Estimated by a model fitted to DFT

We ran ML-r2SCAN+rVV10 on I4/mmm TaNi2(112) on Pnma YF3(010) (remark: this method failed a lab check: work of separation) and found that its work of separation is 0.91 J m⁻².
We ran ML-r2SCAN+rVV10 on OsSi(110) with a Nb₂Se(100) overlayer (remark: this method failed a lab check: work of separation) and found that its work of separation is 2.49 J m⁻².